Machine-learning estimates, not calculations

Within surrogate r2SCAN+rVV10, the Re(0001)–LaInO<sub>3</sub>(001) interface (remark: this method failed a lab check: a work of adhesion's change between two substrates) is found to have a reversible work per unit area to separate the interface into two free surfaces of 2.13 J/m2. Within surrogate r2SCAN+rVV10, NaF(100) (Fm-3m)/Ag<sub>2</sub>SO<sub>4</sub>(011) (Fddd) is found to have a work per unit area to separate the interface into two free surfaces of 0.46 J/m2. Within surrogate r2SCAN+rVV10, Co<sub>2</sub>FeAl(110) (Fm-3m)/PbBrF(001) (P4/nmm) (remark: this method failed a lab check: work of separation) is found to have a work per unit area to separate the interface into two free surfaces of 0.71 J/m2. Within surrogate r2SCAN+rVV10, CaUO<sub>4</sub>(01-12) (R-3m)/CuSbS<sub>2</sub>(001) (Pnma) is found to have a work per unit area to separate the interface into two free surfaces of 0.67 J/m2. P-6m2 LiPd(0001) on Im-3m K(111) was studied in surrogate r2SCAN+rVV10, where its work per unit area to separate the interface into two free surfaces equals 1.43 J/m2. Ti<sub>5</sub>Si<sub>3</sub>(10-10) (P6<sub>3</sub>/mcm)/GeTe(11-20) (R3m) was studied in surrogate r2SCAN+rVV10 (remark: this method failed a lab check: work of separation), where its work per unit area to separate the interface into two free surfaces equals 2.58 J/m2. Within surrogate r2SCAN+rVV10, W<sub>2</sub>C(010) (Pbcn)/Al<sub>4</sub>CO<sub>4</sub>(110) (Cmc2<sub>1</sub>) (remark: this method failed a lab check: work of separation) is found to have a work per unit area to separate the interface into two free surfaces of 2.02 J/m2. ScRh<sub>3</sub>(111) (Pm-3m)/CoSn(0001) (P6/mmm) was studied in surrogate r2SCAN+rVV10, where its work per unit area to separate the interface into two free surfaces equals 4.37 J/m2.